1. cubic rhodium aluminum chromium sulfide (RhAlCr4S8) in F-43m, at T = 300 K: ML-DFT (r2SCAN) monoisotopic lattice thermal conductivity 10.9 W/(m·K)